These calculated values have been blurred a little, so none is exact

polar orthorhombic HfO2 (Pca21), Mg(Hf)-Sc(Hf) associate; approximate hybrid DFT (HSE06) (remark: the host may rearrange around Mg_Hf(+1)); binding energy (positive if they attract) (Mg_Hf(+1) + Sc_Hf(-1) → Mg_Hf–Sc_Hf(0)) 0.55 eV